The numbers that follow are not calculations or measurements: all are machine-learned estimates of what the specified method would give. Some random noise has been added.

Using ML-r2SCAN+rVV10, we find that the relaxed adhesion energy (work per area to split the interface, minimized over which surface keeps the impurity) for Rh(111) on Pt-ended delafossite-type PtCoO2(0001) with F impurities at 1.3e15 cm⁻² where the two meet (remark: this method has passed no lab check, and failed one on pairs that react) is 2.9 J/m2.
When CoAl(110) on Mo-ended A15-type Mo3Si(001) with 4.9 Ti atoms per square nanometre between them (remark: this method has passed no lab check, and failed one on pairs that react) is treated with ML-r2SCAN+rVV10, the relaxed interfacial work of separation is 3.2 J/m².
The sequential binding energy (energy with which the preformed neutral cluster holds one further neutral interstitial) for an interstitial C atom trapped by a vacancy decorated with three Mg on adjacent substitutional sites in silicon, according to ML-HSE06, is about 2.7 eV.
According to ML-r2SCAN, the segregation energy (energy change on moving the dopant from inside the semiconductor to its most stable interface site) for the NiAs/SiGe(001) heterointerface hosting substitutional Bi (remark: an idealized interface) equals -1.2 eV.
The ML-r2SCAN functional places the interfacial segregation energy (energy at the preferred interface site, taking the semiconductor interior as zero) for an extra Pd atom between lattice sites located at the Ge(110)/W boundary (remark: an idealized interface) at -1.9 eV.
For the interface between Ba(110) and rock salt-type MgO(001) containing 4.7 atoms of Cl per square nanometre (remark: not checked against measurements), the ML-r2SCAN relaxed separation energy per unit area is 0.1 J/m2.
